Predictions of a model fitted to DFT (not simulated directly).

When Ag1 Bi1 O2 (P3m1) is calculated with ML-r²SCAN, the vm is 1.50 km/s.